Surrogate-model predictions

Formula  Theory  Remark  Work of separation W_sep [J/m²]
P-3m1 Pr2O2S(0001)/P3_121 BiPO4(0001) interface  estimated r2SCAN+rVV10  -  1.08
I4/mcm Ta2Si(211) on P-4m2 InGaSb2(100) [zincblende (110)]  estimated r2SCAN+rVV10  this method failed a lab check: work of separation  1.97